{"formula": "amorphous SiO2/HfO2 with an oxide layer of 75% Pr and 25% Ca", "xc": "ML-DFT-r2SCAN", "remark": "a learned potential made the glass; this method failed a lab check; the HfO2 is largely crystalline", "ΔVT [V]": -0.716}
{"formula": "amorphous SiO2/HfO2 with an oxide layer of 50% Ho and 50% Y", "xc": "ML-DFT-r2SCAN", "remark": "a learned potential made the glass; this method failed a lab check; the HfO2 is largely crystalline", "ΔVT [V]": -0.366}
{"formula": "amorphous SiO₂/HfO₂ with a mixed-oxide dipole layer (75% Ge, 25% Nd)", "xc": "ML-DFT-r2SCAN", "remark": "a learned potential made the glass; this method failed a lab check; the HfO2 is largely crystalline", "ΔVT [V]": -0.201}
{"formula": "amorphous SiO₂/HfO₂ with a mixed-oxide dipole layer (50% Lu, 50% Tm)", "xc": "ML-DFT-r2SCAN", "remark": "a learned potential made the glass; this method failed a lab check; the HfO2 is largely crystalline", "ΔVT [V]": -0.239}
{"formula": "amorphous SiO₂/HfO₂ with a mixed-oxide dipole layer (75% Zr, 25% P)", "xc": "ML-DFT-r2SCAN", "remark": "a learned potential made the glass; this method failed a lab check; the HfO2 is largely crystalline", "ΔVT [V]": -0.179}
{"formula": "a-SiO₂/a-HfO₂ interface with Pb–Sn oxide interlayer (cation ratio 50:50, total cation dose 3.6×10¹⁴ cm⁻²)", "xc": "ML-DFT-r2SCAN", "remark": "a learned potential made the glass; this method failed a lab check; the HfO2 is largely crystalline", "ΔVT [V]": -0.517}
{"formula": "amorphous SiO₂/HfO₂ with a mixed-oxide dipole layer (75% Yb, 25% Tc)", "xc": "ML-DFT-r2SCAN", "remark": "a learned potential made the glass; this method failed a lab check; the HfO2 is largely crystalline", "ΔVT [V]": -0.206}
{"formula": "amorphous SiO₂/HfO₂ with a mixed-oxide dipole layer (75% Ag, 25% Ce)", "xc": "ML-DFT-r2SCAN", "remark": "a learned potential made the glass; this method failed a lab check; the HfO2 is largely crystalline", "ΔVT [V]": -0.783}